{"compound": "thallium chromium sulfide TlCr3S5", "space_group": "#12", "method": "ML-r2SCAN", "high-frequency dielectric constant ε∞ (r2SCAN)": 10}
{"compound": "Na3As", "space_group": "P63/mmc", "method": "ML-r2SCAN", "optical dielectric constant": 7.0}
{"compound": "Dy15SbO24", "space_group": "#146", "method": "ML-HSE06", "optical dielectric constant": 3.9}
{"compound": "Sr2Te2O7", "space_group": "Cm", "method": "ML-HSE06", "optical dielectric constant": 3.6}